Calculated results with some random noise added

approximate HSE06 predicts that Mg on Ga's site next to Si on Ga's site in wurtzite GaN (P63mc) has an E_bind (> 0 is attractive) for Mg_Ga (q = -1) + Si_Ga (q = +1) -> (Mg_Ga-Si_Ga) (q = 0) of 0.56 eV.
approximate HSE06 gives the La–F complex (La_Hf–F_i) in monoclinic HfO2 (P2_1/c, monoclinic) (remark: F_i can rearrange into a lower defect) an E_bind (> 0 is attractive) for Fermi level in the middle of the gap of 0.95 eV.